compound  space group  case  functional  remark  result
Ge$_{12}$H$_{13}$AsO$_{4}$  #2  -  ML-r2SCAN+rVV10  -  hole effective mass m$_{h}$* 1.76 m0
YTa3Ti5N2O3  P-3c1  -  ML-r2SCAN, from the Fermi surface  -  mean free-carrier plasma frequency ω$_{pl}$ 3.16 eV
Na$_{7}$Ga$_{16}$AlO$_{16}$  #121  -  ML-GGA-PBEsol  -  G 29.2 GPa
MgCdSi$_{2}$P$_{4}$  #82  Mg-site Al  an ML model of the study of a defect (r2SCAN, against HSE06's band edges)  further charges may be stable  ΔH$_{f}$ of the defect at E$_{F}$ = E$_{VBM}$ + E$_{g}$/2 in its most favorable growth limit -0.02 eV
CaZrBi$_{3}$Sb(011) surface  #22  -  ML-r2SCAN meta-GGA  -  electron work function 4.12 eV
C7H5Cl5OTi  P-1  -  ML-HSE06 hybrid DFT  -  estimated energy gap 3.22 eV
β-Al0.75Ga1.25O3/β-AlGaO3 on β-Al0.25Ga1.75O3(010)  -  -  an ML model of a dielectric-dependent hybrid + spin-orbit coupling  this method failed a lab check  valence band discontinuity ΔE$_{v}$ (positive if higher in β-Al$_{0.75}$Ga$_{1.25}$O$_{3}$) 0.03 eV
Bi$_{3}$AlMo$_{2}$O$_{12}$  #15  -  ML-HSE06 hybrid DFT  -  estimated energy gap 3.96 eV